Properties predicted by machine learning for known or invented materials (not simulated directly):

| Compound | Symmetry | Functional | Result |
|---|---|---|---|
| monolayer InSe supported on NiSi₂(110) | - | ML-r2SCAN+rVV10 | work of adhesion W_adh for rigid separation 0.33 J/m² |
| AuGeTe₂ | I-42d, #122 | ML-HSE06 with spin-orbit coupling | estimated electronic band gap 0.00 eV |